Please note that all values here are machine-learned estimates of the indicated method's results, not actual calculations or measurements. Some random noise has been added.

At the estimated HSE06 level, the pair dissociation energy (energy needed to split the neutral pair into isolated neutral defects) for the 1NN complex of substitutional Zr on the Ge site with In on the Ge sublattice in germanium is -0.13 eV.
Next is Se on the Si sublattice immediately neighbouring one H atom in place of a host Ge atom in SiGe, ordered as zinc blende (the real alloy is random), where estimated HSE06 puts the association energy (energy released on pairing, with all species neutral) at about 2.9 eV.
In estimated HSE06, the pair stabilization energy (energy saved by combining two neutral defects into a neutral complex) associated with the nearest-neighbour pair of a single Cu interstitial and Mn on the Ge sublattice in Ge (Fd-3m) is 1.7 eV.
For reference, the estimated HSE06 total neutral-cluster binding energy for the S2Te2V complex in silicon is 10.96 eV.
In this work, the total binding energy (energy released on assembling the neutral cluster from isolated neutral defects) for the vacancy-centred SC3V cluster in Ge at the estimated HSE06 level is 3.0 eV.
The pair binding strength (energy by which the neutral pair lies below its separate neutral constituents) obtained with estimated HSE06 for one N atom in an interstitial position adjacent to an interstitial Zn atom in Si (Fd-3m) is about 2.0 eV.
The estimated HSE06 functional places the pair binding energy for a single Ag atom replacing Si and substitutional Cu on the Si site on neighbouring sites in SiGe, ordered as zinc blende (the real alloy is random) (remark: all defects neutral) at 0.2 eV.
For the attachment energy (one extra neutral interstitial joining a neutral cluster, positive if bound) of an interstitial Cl atom added to a vacancy whose nearest neighbours include one Te in Si, estimated HSE06 yields about 3.93 eV.
